| formula | symmetry | theory | remark | result |
|---|---|---|---|---|
| triclinic AuNbTa₃ | P1̄ | ML-r²SCAN | - | plasma frequency 3.67 eV |
| Ba16SrLaIn4 | Imm2 | ML-r²SCAN | - | bulk modulus 12.2 GPa |
| Sr2YAlO6 | Fm-3m | ML-HSE | - | estimated band gap 0.18 eV |
| trigonal NbTi₂ | P3̄m1 | ML-r²SCAN+rVV10 | - | energy of formation 0.08 eV per atom |
| amorphous Sb6As15Se79 | - | an ML model of a learned potential | - | density 4.35 g/cm³ |
| cubic LaGe₃Ru₄O₁₂ | Im3̄ | ML-r²SCAN | - | energy of formation -1.56 eV per atom |
| BaV on amorphous Al2O3 | - | ML-r²SCAN | a learned potential made the glass; this method failed a lab check | effective work function 3.24 eV |
| I-42m Ag2BaGeS4(001) on I-42d CuInS2(110) | - | ML-r²SCAN+rVV10 with HSE06 band edges | - | valence offset (film less substrate) -0.10 eV |